Surrogate-model predictions

Within surrogate HSE06 hybrid DFT, B on Zn's site next to P on O's site in InGaZnO4 in P2/m (an ordered alloy) (remark: shallow levels aren't counted) is found to have a (4+/2+) defect level above the top of the valence band of 1.27 eV. Within estimated HSE06 hybrid DFT, Be on Zr's site next to Zn on Zr's site in monoclinic ZrO2 in P21/c (remark: shallow levels aren't counted) is found to have a (-/2-) defect level above the top of the valence band of 1.57 eV. Within estimated HSE06 hybrid DFT, substitutional Ba on the Hf site next to a Hf-on-O antisite defect in monoclinic hafnium dioxide in P21/c (remark: shallow levels aren't counted) is found to have a (2-/3-) defect level above the top of the valence band of 5.42 eV. Substitutional In on the Si site next to a missing C atom in 4H-silicon carbide in P63mc was studied in surrogate HSE06 hybrid DFT (remark: shallow levels aren't counted), where its (+/0) defect level above the top of the valence band equals 1.86 eV. Substitutional Zn on the Y site next to a missing O atom in cubic yttrium(III) oxide was studied in ML-estimated HSE06 hybrid DFT (remark: shallow levels aren't counted), where its (2-/3-) defect level above the top of the valence band equals 5.41 eV. Cl on N's site next to Sn on Al's site in wurtzite AlN in P63mc was studied in ML-predicted HSE06 hybrid DFT (remark: shallow levels aren't counted), where its (3+/+) defect level above the top of the valence band equals 2.77 eV. Substitutional As on the N site next to substitutional Na on the Si site in beta-silicon nitride in P63/m was studied in ML-HSE06 hybrid DFT (remark: shallow levels aren't counted), where its (2-/3-) defect level above the top of the valence band equals 3.82 eV. Within ML-estimated HSE06 hybrid DFT, a H interstitial next to a Mn interstitial in zincite (zinc(II) oxide) (remark: shallow levels aren't counted) is found to have a (3+/2+) defect level above the top of the valence band of 0.99 eV. Be on Ga's site next to Y on Ga's site in wurtzite GaN in P63mc was studied in ML-predicted HSE06 hybrid DFT (remark: shallow levels aren't counted), where its (0/-) defect level above the top of the valence band equals 0.57 eV. A H interstitial next to a Li interstitial in molybdenite (molybdenum(IV) sulfide) in P63/mmc was studied in ML-predicted HSE06 hybrid DFT (remark: shallow levels aren't counted), where its (2+/0) defect level above the top of the valence band equals 0.44 eV. Substitutional Be on the Al site next to substitutional Hf on the Al site in theta-aluminium oxide was studied in estimated HSE06 hybrid DFT (remark: shallow levels aren't counted), where its (0/-) defect level above the top of the valence band equals 6.06 eV. Substitutional Si on the O site next to a Na interstitial in β-gallia in C2/m was studied in ML-HSE06 hybrid DFT (remark: shallow levels aren't counted), where its (+/-) defect level above the top of the valence band equals 3.23 eV. Substitutional Sn on the Ti site next to substitutional Te on the O site in anatase titania was studied in ML-estimated HSE06 hybrid DFT (remark: shallow levels aren't counted), where its (8+/6+) defect level above the top of the valence band equals 0.95 eV. Within ML-estimated HSE06 hybrid DFT, a N interstitial next to a Na interstitial in c-silicon (remark: shallow levels aren't counted) is found to have a (+/0) defect level above the top of the valence band of 0.26 eV. Within estimated HSE06 hybrid DFT, As on Zr's site next to a vacancy of Hf in HfZrO4 in Pc (an ordered alloy) (remark: shallow levels aren't counted) is found to have a (+/0) defect level above the top of the valence band of 1.4 eV. Substitutional F on the O site next to substitutional Hf on the Be site in wurtzite beryllia in P63mc was studied in estimated HSE06 hybrid DFT (remark: shallow levels aren't counted), where its (2-/3-) defect level above the top of the valence band equals 8.84 eV. Within ML-HSE06 hybrid DFT, substitutional Ba on the Si site next to the O self-interstitial in alpha-quartz silicon dioxide (remark: shallow levels aren't counted) is found to have a (2-/4-) defect level above the top of the valence band of 5.68 eV. Substitutional Mg on the Ge site next to substitutional N on the Ge site in zinc-blende Si0.5Ge0.5 (atomically ordered alloy) was studied in estimated HSE06 hybrid DFT (remark: shallow levels aren't counted), where its (-/2-) defect level above the top of the valence band equals 1 eV. Within surrogate HSE06 hybrid DFT, substitutional B next to substitutional Te in cubic diamond (carbon) (remark: shallow levels aren't counted) is found to have a (+/0) defect level above the top of the valence band of 4.09 eV.